Estimates from a network trained on simulations for possibly hypothetical materials

ML-r2SCAN with HSE06 band edges gives the GaN (10-10)/Ti3Ir interface (remark: this method failed a lab check) an n-SBH of 0.69 eV. ML-r2SCAN with HSE06 band edges predicts that the AlGaN2 (0001)/Pd2B interface (remark: this method failed a lab check) has an n-SBH of 2.08 eV. ML-r2SCAN with HSE06 band edges gives the AlGaN2 (10-10)/Ni3Sb interface (remark: this method failed a lab check) an n-SBH of 2.05 eV. ML-r2SCAN with HSE06 band edges gives the β-Ga2O3 (100)/WNi4 interface (remark: this method failed a lab check) an n-SBH of 0.47 eV.